Calculated results with some random noise added

With approximate HSE06, we obtain for Sn replacing a Ga atom beside substitutional C on the Ga sublattice in wurtzite GaN a binding energy when E_F lies at the conduction band's bottom of 1.76 eV.

With approximate HSE06, we obtain for the Al vacancy adjacent to the Ca_Al substitutional defect in α-Al2O3 in R-3c (remark: Ca_Al–v_Al(0) can rearrange into a lower defect; Ca_Al–v_Al can rearrange into a lower defect; v_Al can rearrange into a lower defect) a binding energy in the neutral charge state of 1.46 eV.

With approximate HSE06, we obtain for Al on Hf's site next to N on O's site in Hf0.5Zr0.5O2 in hafnia's polar orthorhombic form, with Hf and Zr in alternate (001) planes a binding energy for all-neutral constituents of 1.56 eV.

Calculations on the K_Sn-K_Sn pair in α-SnO with approximate HSE06 yield a Fermi-level-dependent binding energy at mid-gap of -0.2 eV.

Calculations on a H_i interstitial beside In in place of one Ga atom in ZB GaAs with approximate HSE06 yield a charge-conserving binding energy for In_Ga(0) + H_i(-1) → In_Ga–H_i(-1) of -0.07 eV.

Calculations on a Cu atom at an interstitial site beside Ge replacing a Si atom in α-quartz SiO2 with approximate HSE06 (remark: the host may rearrange around Ge_Si–Cu_i(-1); the host may rearrange around Cu_i(-1)) yield a reaction energy gain for Ge_Si(0) + Cu_i(-1) → Ge_Si–Cu_i(-1) of 2.31 eV.

With approximate HSE06, we obtain for S on N's site next to Zn on Al's site in wurtzite AlN in P63mc a binding energy of the neutral pair of 5.61 eV.

Calculations on the 1NN complex of a single Ge atom replacing La with a vacant La site in hexagonal La2O3 with approximate HSE06 (remark: Ge_La–v_La can rearrange into a lower defect) yield a defect-pair binding energy for Ge_La(+1) + v_La(-3) → Ge_La–v_La(-2) of 0.85 eV.